Crystal, Symmetry, System, Functional, Lattice thermal conductivity at a grain size of 100 nm [W/(m K)]
ordered BaSe0.75S0.25, "R-3m, #166", at T = 300 K, ML-r2SCAN+rVV10, 3.76
Cs3Ba3TaSe4O10, "C2, #5", at T = 300 K, ML-r2SCAN, 0.56